Machine-learning estimates, not calculations

With ML-estimated r²SCAN+rVV10, we obtain for P4/mmm TiAlN2(001) [rock salt (100)] on P63/mmc InSe(0001) (remark: this method failed a lab check: work of separation) a work of separation of 0.8 J/m².
With ML-estimated r²SCAN+rVV10, we obtain for P-62m Pd2Ge(11-21) on P21/c MoO2(10-1) a work of separation of 1.2 J/m².
With ML-estimated r²SCAN+rVV10, we obtain for Ag(111) deposited on BeO(10−10) (remark: this method failed a lab check: a work of adhesion's change between two substrates) a work of separation of 0.6 J/m².
With ML-estimated r²SCAN+rVV10, we obtain for LaCu2(0001) on top of KCl(100) (remark: this method failed a lab check: work of separation) a work of separation of 0.3 J/m².
With ML-estimated r²SCAN+rVV10, we obtain for Ag(001) deposited on NiSi2(111) (remark: this method has passed no lab check, and failed one on pairs that react) a work of separation of 2.1 J/m².
Calculations on SrSn(001) on top of TaS2(0001) with ML-estimated r²SCAN+rVV10 yield a work of separation of 1.2 J/m².
With ML-estimated r²SCAN+rVV10, we obtain for BaBiO3(001) on top of 6H SiC(0001)A a work of separation of 3.5 J/m².
With ML-estimated r²SCAN+rVV10, we obtain for Cu2CdGeTe4(001) on top of OsSb2(010) a work of separation of 0.7 J/m².
With ML-estimated r²SCAN+rVV10, we obtain for BaMoO4(112) on top of LaNbO4(010) a work of separation of 1 J/m².
With ML-estimated r²SCAN+rVV10, we obtain for FePt(101) on top of monoclinic MoO2(010) a work of separation of 1.5 J/m².
With ML-estimated r²SCAN+rVV10, we obtain for Nb2AlC(10-10) on top of PbTe(100) (remark: this method failed a lab check: work of separation) a work of separation of 1.3 J/m².
Calculations on TiSi(001) on top of BaZnOS(110) with ML-estimated r²SCAN+rVV10 (remark: this method failed a lab check: work of separation) yield a work of separation of 2.3 J/m².